Properties predicted by machine learning (not calculations):

At the ML-r2SCAN level, LaCo5In2 (I4/mmm) shows an elastic constant (C33) of 138 GPa.
According to ML-r2SCAN, Ba₂Yb(GaO₃)₂Cl (#11) has an elastic constant (C44) of 33.8 GPa.
At the ML-HSE06 level, CsKCeBr₆ (#163) shows an estimated least direct gap with spin-orbit coupling of 2.54 eV.
At the ML-r2SCAN level, Sr₂AgSb₄Ir₂Pt (#115) shows an interband ε2 (1.5 eV) of 14.5.
At the ML-r2SCAN level, LiTlPdF6 (P42nm) shows a distance to the next conduction band of 0.35 eV.
According to ML-r2SCAN+rVV10, Na₂Y₃TlTe₆ (#2) (at a temperature of 300 K) has a frequency below which heat is carried (90%) of 95 cm-1.
According to ML-r2SCAN, Cs₂KGdHF₅ (#156) has a magnetisation of 0.415 T.
According to ML-r2SCAN, LaNb₂N₄ (#63) has a reflectance (dip in reflectance) of 33.9 %.